Surrogate-model predictions for known or invented materials (not simulated directly):

ML-r²SCAN+rVV10 gives the (21-31) Dy6CoTe2 surface [#189] a surface energy of 1.06 J/m2. ML-r²SCAN gives IrBe in contact with a-SiO2 (remark: a learned potential made the glass) a unrelaxed work of separation of 1.57 J/m². ML-r²SCAN predicts that FeGa35P36 [#156] has a shear modulus of 56 GPa. ML-r²SCAN+rVV10 with HSE06 band edges predicts that Fm-3m SrO(100) on P-421m AgYTe2(100) has a valence offset (film less substrate) of 0.34 eV.